Immm K2PtS2(011) on Pnma LaCrO3(001) / ML-r2SCAN+rVV10 with HSE06 band edges / VBO (K2PtS2 relative to LaCrO3) 1.21 eV
CdGe2O5 (space group Pbam) / ML-DFT-r2SCAN / average linear thermal expansion coefficient at 300 K 6.8 ppm/°C
Sr7Ga2Sb4Pd3 (space group Cmm2) / ML-r2SCAN, from the Fermi surface / average plasma frequency ωp 1.77 eV
Na3Hf2F14 (space group P-1), (110) surface, from the bulk band edges / ML-DFT-HSE06 / IP 10.21 eV
BaY2Ag3 (space group P4/mmm), (001) surface / ML-DFT-r2SCAN / surface energy per unit area 0.63 J/m^2
Ba2Pt4Au3 (space group Cmce), (101) surface / ML-DFT-r2SCAN / work function 3.62 eV
a-Al0.49Bi0.26P0.25O1.75 / ML-r2SCAN with HSE06's shift (remark: a learned potential made the glass; this method failed a lab check) / estimated optical gap E_opt from Tauc extrapolation 4.48 eV
CaMnF4 (space group I41/a), (112) surface, from the bulk band edges / ML-r2SCAN+U / IP 6.91 eV
ordered Hg0.5Cd0.5Te (space group P3m1), H in an interstitial position (H_i) / ML-r2SCAN+rVV10 with HSE06 band edges (remark: further charges may be stable) / ε(+1/0) − Ev 0.61 eV
a-P0.09Se0.24S0.67 / ML-r2SCAN+rVV10 (remark: a learned potential made the glass) / Young's modulus of elasticity 10.6 GPa
LaCr2SbO9 (space group C2/c), Mg replacing La (Mg_La) / an ML model of the study of a defect (r2SCAN, against HSE06's band edges, with one trapped carrier's self-interaction removed) (remark: further charges may be stable) / ΔEf of the defect at midgap under optimal growth conditions for its formation 2.03 eV
tetragonal tungsten disilicide (001) on top of zinc-blende aluminum antimonide (100), fit 2 / ML-r2SCAN+rVV10 with HSE06 band edges (remark: this method failed a lab check) / n-SBH 1.09 eV
Fddd RuGa2(010) on P-3m1 CaZn2As2(0001) / ML-r2SCAN+rVV10 with HSE06 band edges / VBO (RuGa2 relative to CaZn2As2) 0.61 eV
AuCu3/6H-SiC(0001) / ML-DFT-r2SCAN / areal energy density of the interface 1.63 J/m^2
stannite-type Cu2MgSnS4, (110) surface / ML-r2SCAN+rVV10 / IP 5.54 eV
a-Ga0.06Ge0.11Sb0.21Te0.62 / an ML model of a learned potential / volumetric mass density 5.74 g/cc
ordered Bi2Te2.5S0.5 (space group R-3m), Bi on the S site (Bi_S) / ML-DD-RSH-CAM (remark: further charges may be stable) / ε(0/-1) − Ev 0.17 eV
Gd2Al6Si6O23 (space group Fdd2), (010) surface / ML-DFT-r2SCAN / surface energy per unit area 1.29 J/m^2
CaMgRh2Ge2 (space group P-3m1), (0001) surface / ML-DFT-r2SCAN / work function 2.22 eV
crystalline niobium carbide–silica interface / ML-DFT-r2SCAN (remark: a learned potential made the glass; this method failed a lab check) / EWF 4.05 eV
Rb3Mg2Br2F5 (space group I4/mmm) / ML-DFT-HSE06 / estimated E_gap 6.25 eV
Nd3MgCrO7 (space group P63) / ML-DFT-r2SCAN / B0 136 GPa
Nb2Rh5Ni5 (space group C2/m) / ML-DFT-r2SCAN / formation energy per atom -0.27 eV/atom
C2/m NbAs2(20-1) on R-3m TlBiTe2(10-14) / ML-r2SCAN+rVV10 (remark: this method failed a lab check) / ideal work of separation (W_sep) 0.81 J/m^2